A fitted model's guesses for materials that may not exist (not first-principles results)

[ML-r2SCAN] Zr2TaInPt4Au3 (Imm2): plasma frequency = 3.23 eV